A fitted model's guesses for possibly hypothetical materials (not first-principles results).

Calculations on Hf3ZrSiC3 in F-43m, no. 216 with ML-DFT (r2SCAN) yield a free-carrier plasma frequency of 3.53 eV.
With ML-DFT (r2SCAN), we obtain for Ti3Pd4Sb4 in Pm, no. 6 a free-carrier plasma frequency of 0.99 eV.
Calculations on Ba3Pd7Au2 in Amm2, no. 38 with ML-DFT (r2SCAN) yield a ħω_p (r²SCAN) of 2.37 eV.
Calculations on Ge2Pd6Sb in C2/m, no. 12 with ML-DFT (r2SCAN) yield a free-carrier plasma frequency of 4.66 eV.
With ML-DFT (r2SCAN), we obtain for Ba2PtY in I4mm, no. 107 a free-carrier plasma frequency of 2.24 eV.
With ML-DFT (r2SCAN), we obtain for Fe4Si in I4/m, no. 87 a free-carrier plasma frequency of 5.70 eV.
With ML-r²SCAN+rVV10, we obtain for La4In2AsS in Imma, no. 74 a free-carrier plasma frequency of 2.22 eV.
With ML-DFT (r2SCAN), we obtain for Y4BiSeTe2 in P2/m a free-carrier plasma frequency of 3.62 eV.